Surrogate-model predictions

Compound	Method	Remark	Work of separation [J m-2]
rutile-structured GeO₂(101) with an Ir(111) overlayer	estimated r2SCAN+rVV10	this method failed a lab check: a work of adhesion's change between two substrates	1.5
fcc Ag(111)/trigonal MgCl₂(0001) interface	estimated r2SCAN+rVV10	this method failed a lab check: work of separation	0.3
trigonal La₂O₃(0001)/rhombohedral BaSiF₆(112̄0) interface	estimated r2SCAN+rVV10	-	0.9
Pm-3m SrHg(111) on P6/mmm YCo5(0001)	estimated r2SCAN+rVV10	-	2.5